These calculated values have been blurred a little, so none is exact

Q: What does approximate HSE06 give for the As-on-Si substitution directly beside the S-on-C substitution in 4H-SiC?
A: The binding energy of the +2 complex is 0.08 eV.

Q: What does approximate HSE06 give for the W_Hf-H_i complex in monoclinic HfO2 (space group P21/c)?
A: The binding energy associated with W_Hf(+1) + H_i(-1) → W_Hf–H_i(0) is 1.49 eV.

Task: estimate the approximate HSE06 result for the nearest-neighbour pair of a single Al atom replacing Si and a single N atom replacing Si in silicon.
Answer: fixed-charge binding energy for Al_Si(-1) + N_Si(0) → Al_Si–N_Si(-1) 0.97 eV